ML estimates (not calculations).

When Cr4Co3Ge4Ir2Rh2 (Amm2) is calculated with ML-DFT-r2SCAN, the estimated band gap is 0.0 eV.

When CuNdSi (P6_3/mmc, hexagonal) is calculated with ML-DFT-r2SCAN (remark: 4f levels left out), the estimated band gap is 0.0 eV.

When SnF2 (P4_12_12, tetragonal) is calculated with ML-r2SCAN+rVV10, the estimated band gap is 3.7 eV.

When BiLaCaBaO6 (P-1, triclinic) is calculated with ML-DFT-r2SCAN, the estimated band gap is 2.7 eV.

When Gd12H16N6O10 (P-1, triclinic) is calculated with ML-r2SCAN+rVV10, the estimated band gap is 1.7 eV.

When Pt2Ir7Zn3 (R-3m, rhombohedral) is calculated with ML-DFT-r2SCAN, the estimated band gap is 0.0 eV.

When Ag2Y2CaO5 (Pmmn, orthorhombic) is calculated with ML-r2SCAN+rVV10, the estimated band gap is 2.3 eV.

We ran ML-r2SCAN+rVV10 on KNb6Se8 (P-3) and found that its estimated band gap is 0.0 eV.